In place of calculations or measurements, all entries below give a machine-learned model's estimate of what the named method would yield. Some random noise has been added.

For the relaxed work of separation for the Pt(001)-on-α-cristobalite-structured SiO2(101) interface carrying an amount of Mn equivalent to 0.33 ML (remark: not checked against measurements), the ML-estimated r2SCAN meta-GGA value is 0.43 J/m².
Evaluating the neutral-pair binding energy (positive when the pair is more stable than its separate neutral parts) for S occupying one Se site next to As on the Se sublattice in single-layer MoSe2 with ML-estimated HSE06 hybrid DFT gives 0.1 eV.
Going by ML-estimated r2SCAN+rVV10, the work of separation for a layer of Re(0001) on a substrate of tetragonal zirconia-structured HfO2(101) with B at a dose of 6.7e14 cm^-2 sandwiched between them (remark: this method failed a lab check: a work of adhesion's change between two substrates) should be 1.4 J/m².
Our ML-estimated r2SCAN meta-GGA estimate of the energy of segregation (dopant at the optimal interface site minus dopant in the semiconductor) for substitutional Bi sitting between the ZrGe2 film and the Ge(111) surface (remark: an idealized interface) is -1.5 eV.
The table lists the ML-estimated HSE06 hybrid DFT binding energy of the complex (isolated defects minus complex) for neutral pair from neutral constituents for Au on Ge's site next to interstitial Hf in zinc-blende SiGe (F-43m, an ordered alloy) as about 1.8 eV.
